Surrogate-model predictions

cubic LaSe(100)/cubic TaC(100) junction
functional: ML-predicted r2SCAN+rVV10
work of separation: 1.39 J m⁻²

hexagonal ScB<sub>2</sub>(10-11)/hexagonal InN(10-10) junction
functional: ML-predicted r2SCAN+rVV10
remark: this method failed a lab check: work of separation
work of separation: 2.43 J m⁻²

tetragonal ZnGeAs<sub>2</sub>(101)/cubic SrZrO<sub>3</sub>(110) junction
functional: ML-predicted r2SCAN+rVV10
work of separation: 0.83 J m⁻²

h-YInO<sub>3</sub>(10-10)/delafossite CuCrO<sub>2</sub>(1-102) junction
functional: ML-predicted r2SCAN+rVV10
work of separation: 1.35 J m⁻²

fcc Pd(100)/hexagonal BaAg<sub>5</sub>(11-21) junction
functional: ML-predicted r2SCAN+rVV10
work of separation: 2.74 J m⁻²

TaN(10-10) (P-6m2)/trigonal BaMg<sub>2</sub>Bi<sub>2</sub>(0001) junction
functional: ML-predicted r2SCAN+rVV10
remark: this method failed a lab check: work of separation
work of separation: 0.89 J m⁻²

Pnma BaI2(100) on I4/mmm Na2HgO2(001)
functional: ML-predicted r2SCAN+rVV10
work of separation: 0.18 J m⁻²

fcc Co(110)/orthorhombic AlTaO<sub>4</sub>(010) junction
functional: ML-predicted r2SCAN+rVV10
remark: this method failed a lab check: work of separation
work of separation: 1.44 J m⁻²